## a-As-Se-Sb (29 at.% Se and 17 at.% Sb, balance As)
ML-r2SCAN+rVV10 results
remark: a learned potential made the glass
ρ: 4.98 g cm⁻³

## a-SiMgON (34.2 at.% Si, 3.8 at.% Mg, 41.5 at.% O and 20.5 at.% N)
ML-r2SCAN+rVV10 results
remark: a learned potential made the glass
ρ: 2.63 g cm⁻³

## a-Se-Ga-Ge (37 at.% Ga and 22 at.% Ge, balance Se)
ML-r2SCAN+rVV10 results
remark: a learned potential made the glass
ρ: 4.98 g cm⁻³

## amorphous Y36Zn34Sn30 oxide
ML-r2SCAN+rVV10 results
remark: a learned potential made the glass
ρ: 5.83 g cm⁻³

## amorphous indium silicon aluminum oxide (In₀.₆₅Si₀.₂₇Al₀.₀₈O₁.₆₃₅)
ML-r2SCAN+rVV10 results
remark: a learned potential made the glass
ρ: 5.40 g cm⁻³

## a-Se-Sb-Te-Ge (26 at.% Sb, 14 at.% Te and 8 at.% Ge, balance Se)
ML-r2SCAN+rVV10 results
remark: a learned potential made the glass
ρ: 5.07 g cm⁻³

## a-Se-S-Ge (30 at.% S and 11 at.% Ge, balance Se)
ML-r2SCAN+rVV10 results
remark: a learned potential made the glass
ρ: 3.56 g cm⁻³

## amorphous B49Sr32Si19 oxide
ML-r2SCAN+rVV10 results
remark: a learned potential made the glass
ρ: 3.14 g cm⁻³

## a-Te-As-Ga-Ta (29 at.% As, 13 at.% Ga and 10 at.% Ta, balance Te)
ML-r2SCAN+rVV10 results
remark: a learned potential made the glass
ρ: 5.72 g cm⁻³

## Ta-La-P metallic glass (9 at.% La and 9 at.% P, balance Ta)
ML-DFT (r2SCAN) results
remark: a learned potential made the glass
ρ: 14.04 g cm⁻³

## amorphous S89Si11 oxide
ML-r2SCAN+rVV10 results
remark: a learned potential made the glass
ρ: 2.83 g cm⁻³

## a-Se-Te-Si (33 at.% Te and 7 at.% Si, balance Se)
ML-r2SCAN+rVV10 results
remark: a learned potential made the glass
ρ: 4.67 g cm⁻³